ML-r2SCAN predicts that Rh2IrNi3Hf3 in #74 has a ħω_p of 3.25 eV.

ML-r2SCAN predicts that Ga6Ti5Hf in #71 has a ħω_p of 4.19 eV.

ML-r2SCAN, from the Fermi surface gives IrZr in #65 a mean plasma frequency of 5.21 eV.

ML-r2SCAN predicts that Mg4Zn7Sr in #2 has a ħω_p of 4.58 eV.

ML-r2SCAN gives Rh3FeSi2 in #26 a ħω_p of 2.40 eV.

ML-r2SCAN predicts that In3MnTi4Hf2Sr2 in #139 has a ħω_p of 2.16 eV.

ML-r2SCAN predicts that Fe3In4Tm3YSi3 in #140 has a ħω_p of 1.91 eV.

ML-r2SCAN predicts that CuPd2Mg8 in #12 has a ħω_p of 6.22 eV.

ML-r2SCAN predicts that Ag4Cu3Zn3MgCa in #191 has a ħω_p of 6.44 eV.

ML-r2SCAN predicts that MnAg2Au5 in I4/mmm has a ħω_p of 6.02 eV.

ML-r2SCAN predicts that Pt12Cu3Ti in P4/mmm has a ħω_p of 4.76 eV.

ML-r2SCAN gives AlRhNa2 in #44 a ħω_p of 5.02 eV.

ML-r2SCAN gives Yb4CrRu11B8 in C2/m a ħω_p of 2.17 eV.

ML-r2SCAN predicts that PtRh2Co8 in #12 has a ħω_p of 5.33 eV.

ML-r2SCAN predicts that Fe5Zr4Hf in #123 has a ħω_p of 3.56 eV.

ML-r2SCAN predicts that Ag5Au4Sb in Ibam has a ħω_p of 5.63 eV.